Q: What does ML-r²SCAN+rVV10 with HSE06 band edges give for Al(111) on Sn-ended CaSnO3(010) (orthorhombic perovskite structure)?
A: The barrier height ΦBn is 0.6 eV.

Task: estimate the ML-r²SCAN+rVV10 with HSE06 band edges result for Re (0001) in contact with Ta2O5 (111) (B-type pentoxide structure).
Answer: barrier height ΦBn 1.1 eV

Q: What does ML-r²SCAN+rVV10 with HSE06 band edges give for Rh (001) in contact with PbF2 (111) (fluorite structure)?
A: The barrier height ΦBn is 2.8 eV.

Task: estimate the ML-r²SCAN+rVV10 with HSE06 band edges result for Zr (0001) in contact with AlF3 (11−20) (rhombohedral trifluoride structure).
Answer: barrier height ΦBn 3.0 eV